Machine-learning estimates:

Ni (001) on top of ZrO2-terminated BaZrO3 (001) (cubic perovskite structure) was studied in ML-r²SCAN+rVV10 with HSE06 band edges, where its n-type barrier height equals 1.73 eV.
Sr2Au6Al (space group #12) was studied in ML-r2SCAN, where its estimated energy gap equals 0.00 eV.